Estimates, from a fitted model

# ML-estimated bulk modulus [GPa]; ML-estimated thermal conductivity [W/(m K)]
TaC0.9702N0.0198, 347 56
CuGe2, 91 39
MnSiIr2, 258 17
Mn8Te2Se3S3, 46.2 1.8
Ti0.0162Zr0.7938Se2, 39.6 2.7
SbS2, 29.3 2.0
Ba3Zn2Ga4Se11, 36.7 0.8
Zn0.74Fe0.18Mg0.0784Na0.0016Al1.99O4, 211 7.6
Ni2GeO, 143 19
NiBiAs, 92 21
Li5Ca2Ce3GaGe6, 55 1.6
Sr2MgCu2(BiO4)2, 75 1.8
Cs2BiF5, 20.5 0.56
CsCoO3, 26.7 1.7
Cs6CdTe4, 13.0 0.52
InH3O3, 61 3.8
CeNi3B, 142 9
SrSm2O4, 112 2.0
EuCuS2O8, 59 3.1
CaFe4P12, 148 9
ZrTiTe, 86 6.2
Na6Ge2Te7, 17.9 0.75
ClCO3, 9.9 2.3
AsFMgSr, 55 3.2